Estimates for ideal, clean interfaces

## NbSe2 (0001) [P63/mmc]/Cu3Al (100) [Pmmn] interface
ML-r2SCAN+rVV10 results
ideal work of separation: 1.27 J/m²